Properties predicted by machine learning for possibly hypothetical materials

Within ML-r2SCAN+D3, non-crystalline gallium-antimony-sulfur (22 at.% Ga, 10 at.% Sb and 68 at.% S) (remark: a learned potential made the glass) is found to have a predicted electronic band gap ignoring tail states of 1.63 eV.

CuCa₁₄NiO₁₆ (Pmmm) was studied in ML-r2SCAN+U, where its hole eff. mass equals 3.9 m_e.

Within ML-r2SCAN+rVV10, 1L-MoTe₂ on a TiS₂ electrode is found to have a Wad (unrelaxed) of 0.32 J/m².

Within ML-r2SCAN with HSE06 band edges, Li replacing Ca in CaGeSiO₅ (C2/c) (at the chemical potential limit most favorable to the defect) (remark: further charges may be stable) is found to have a defect formation energy with EF halfway between the VBM and CBM of 0.38 eV.

Within ML-r2SCAN+rVV10, 1L-MoSe₂ on a NiTe₂ electrode is found to have a Wad (unrelaxed) of 0.30 J/m².

WAlP2S (P-3m1) (at 300 K) was studied in ML-r2SCAN meta-GGA, where its isotopically pure lattice thermal conductivity equals 54 W/m-K.

Ti5Pd2C3 (R-3m) was studied in ML-GGA-PBEsol, where its electron-phonon resistivity at 300 K equals 45.6 uOhm cm.

Within ML-r2SCAN with HSE06 band edges, Rh replacing Zn in ZnV₂O₆ (C2/m) (remark: further charges may be stable) is found to have a (0/-1) defect level above the top of the valence band of 3.31 eV.